amorphous Al74Sr18Si8 oxynitride with 5% N / ML-r²SCAN (remark: a learned potential made the glass) / static dielectric constant 8.9
Hf$_4$Ga$_2$S(40$\bar{1}$) slab [C2/m] / ML-r²SCAN / electron work function 4.00 eV
Sr$_{10}$Ca$_5$W$_3$Mo$_2$O$_{30}$ [I4/m] / ML-r²SCAN / ε$_{elec}$ from r2SCAN 4.15
Gd4Au2O9 [Pbcn] / ML-HSE / predicted band-gap energy 3.64 eV
orthorhombic Y$_3$Ge$_4$(001) on a cubic LiCl(100) substrate, lattice match 2 / ML-r2SCAN+rVV10 with HSE06 band edges (remark: this method failed a lab check) / Φ$_{Bn}$ 2.68 eV
ReO$_3$ on an AlSb(001) substrate / ML-r²SCAN / interface energy per unit area -3.59 J m⁻²
HfCo$_2$Ge$_2$(101) slab [I4/mmm] / ML-r²SCAN / electron work function 4.39 eV
K2PdPtO4 [Amm2] / ML-r²SCAN / electron effective mass m* 8.3 mₑ